Estimated by a model fitted to DFT

When the hexagonal Cd(10-11)/cubic HoTl(110) interface is calculated with estimated r2SCAN+rVV10, the work of separation is 1.63 J/m².
When the tetragonal CuAu(101)/fcc Ac(111) interface is calculated with estimated r2SCAN+rVV10, the work of separation is 2.62 J/m².
When the tetragonal Ti5Se4(100)/tetragonal Nb3Si2(100) interface is calculated with estimated r2SCAN+rVV10, the work of separation is 1.72 J/m².
When the cubic NbO(110)/cubic Fe3O4(110) interface is calculated with estimated r2SCAN+rVV10, the work of separation is 4.17 J/m².
We ran estimated r2SCAN+rVV10 on the C-type Ho2O3(110)/post-perovskite CaPtO3(110) interface and found that its work of separation is 2.47 J/m².
We ran estimated r2SCAN+rVV10 on C2/m Ni3Sn4(20-1) on P-3m1 La2O3(0001) (remark: this method failed a lab check: work of separation) and found that its work of separation is 0.9 J/m².
When the rock-salt PaN(100)/tetragonal BaTe2(101) interface is calculated with estimated r2SCAN+rVV10 (remark: this method failed a lab check: work of separation), the work of separation is 1.55 J/m².
When the orthorhombic SnS(100)/tetragonal Ca4As2O(101) interface is calculated with estimated r2SCAN+rVV10, the work of separation is 0.77 J/m².
When the cubic MgPd(111)/rhombohedral Ti5Al2C3(0001) interface is calculated with estimated r2SCAN+rVV10, the work of separation is 3.45 J/m².
When the orthorhombic AuSn4(010)/MoSi2-type TaNi2(001) interface is calculated with estimated r2SCAN+rVV10, the work of separation is 2.71 J/m².
When the hexagonal Pt2B(0001)/cubic PbSe(110) interface is calculated with estimated r2SCAN+rVV10 (remark: this method failed a lab check: work of separation), the work of separation is 1.55 J/m².
We ran estimated r2SCAN+rVV10 on the cubic ScPt(110)/sulvanite-type Cu3TaTe4(110) interface (remark: this method failed a lab check: work of separation) and found that its work of separation is 1.22 J/m².
When P63/mmc InGaO3(11-20) on P4/nmm PbClF(001) is calculated with estimated r2SCAN+rVV10, the work of separation is 0.76 J/m².
When Pm-3m Ni3Si(111) on Fd-3m C(111) is calculated with estimated r2SCAN+rVV10 (remark: this method failed a lab check: work of separation), the work of separation is 5.63 J/m².
We ran estimated r2SCAN+rVV10 on the cubic ZrB12(111)/α-Ta(111) interface and found that its work of separation is 5.67 J/m².
When Cc Cu2SnS3(010) on F-43m CuBr(110) is calculated with estimated r2SCAN+rVV10, the work of separation is 0.84 J/m².
When the L10 NbIr(110)/cubic K2PdCl6(110) interface is calculated with estimated r2SCAN+rVV10 (remark: this method failed a lab check: work of separation), the work of separation is 1.92 J/m².
When the α-Po(100)/hexagonal NbAu2(10-11) interface is calculated with estimated r2SCAN+rVV10, the work of separation is 1.51 J/m².
We ran estimated r2SCAN+rVV10 on R-3m CsICl2(11-20) on P63mc GaN(10-10) and found that its work of separation is 0.41 J/m².
When Cmcm Pd3S(001) on P-421c Pd4Se(001) is calculated with estimated r2SCAN+rVV10, the work of separation is 2.86 J/m².
When the cubic YSb(100)/CsCl-type SmRh(110) interface is calculated with estimated r2SCAN+rVV10, the work of separation is 1.54 J/m².
We ran estimated r2SCAN+rVV10 on Pnnm NiSb2(101) on Fm-3m Pd(100) and found that its work of separation is 2.99 J/m².
We ran estimated r2SCAN+rVV10 on Fm-3m LaTe(100) on Cmce Ga(001) and found that its work of separation is 1.37 J/m².
When Pm-3m MgAg(111) on I4/mmm MoSi2(110) is calculated with estimated r2SCAN+rVV10, the work of separation is 2.43 J/m².
When P63/mmc Ti3AlC2(0001) on I41/amd MoB(001) is calculated with estimated r2SCAN+rVV10, the work of separation is 5.18 J/m².
When the orthorhombic P2O5(100)/B1 KI(100) interface is calculated with estimated r2SCAN+rVV10, the work of separation is 0.19 J/m².
When the trigonal SrZn2As2(10-11)/tetragonal La2O2Te(102) interface is calculated with estimated r2SCAN+rVV10, the work of separation is 0.59 J/m².
When the Au(111)/YVO4(110) interface is calculated with estimated r2SCAN+rVV10 (remark: this method failed a lab check: a work of adhesion's change between two substrates), the work of separation is 0.5 J/m².
When the InSe(0001) (P6_3/mmc)/cubic CaF2(111) interface is calculated with estimated r2SCAN+rVV10, the work of separation is 0.29 J/m².
We ran estimated r2SCAN+rVV10 on the cubic TiRu(100)/cubic SrPd2(100) interface and found that its work of separation is 3.45 J/m².
We ran estimated r2SCAN+rVV10 on the cubic AlSb(111)A/tetragonal TlInTe2(100) interface and found that its work of separation is 0.5 J/m².
We ran estimated r2SCAN+rVV10 on the cubic HoTl(100)/hexagonal WC(10-10) interface and found that its work of separation is 3.98 J/m².